ML estimates for known or invented materials.

Within ML-r2SCAN on a learned potential's paths, Ni migration by the vacancy mechanism in BaNiSn (C2/m) (path: the easiest) is found to have a migration energy barrier of 1.28 eV.
Within ML-r2SCAN on a learned potential's paths, vacancy-mediated Mg self-diffusion in MgZn2O3 (P21) (ion charge: 2, path: the easiest) is found to have a migration energy barrier of 1.41 eV.